# Approximate values from a learned model for real and hypothetical materials (not simulated directly)

When amorphous Si38Al33Ta29 oxide is calculated with an ML model of a learned potential, the dens. is 3.87 g/cm^3.

We ran an ML model of a learned potential on amorphous 41.8Al2O3-39.7SiO2-9.9MgO-8.5SrO (mol%) and found that its dens. is 2.80 g/cm^3.

We ran an ML model of a learned potential on amorphous Sb25Si26S49 and found that its dens. is 2.81 g/cm^3.

We ran an ML model of a learned potential on amorphous As18S82 and found that its dens. is 2.40 g/cm^3.

We ran an ML model of a learned potential on amorphous Si0.64Sc0.36O1.129N0.461 and found that its dens. is 3.00 g/cm^3.

When amorphous 72.9Al2O3-14Y2O3-13.1SiO2 (mol%) is calculated with an ML model of a learned potential, the dens. is 3.29 g/cm^3.

When amorphous 77.8SiO2-8.1Ta2O5-14.1TiO2 (mol%) is calculated with an ML model of a learned potential, the dens. is 3.02 g/cm^3.

We ran an ML model of a learned potential on amorphous As19Sb20Se61 and found that its dens. is 4.74 g/cm^3.

When amorphous Te47Se53 is calculated with an ML model of a learned potential, the dens. is 5.04 g/cm^3.

When amorphous Si25Ga17Se39S19 is calculated with an ML model of a learned potential, the dens. is 3.33 g/cm^3.

When amorphous 58.7Al2O3-30.2MgO-11.1SiO2 (mol%) is calculated with an ML model of a learned potential, the dens. is 2.85 g/cm^3.

We ran an ML model of a learned potential on amorphous As19Sb19Sc14Se48 and found that its dens. is 4.76 g/cm^3.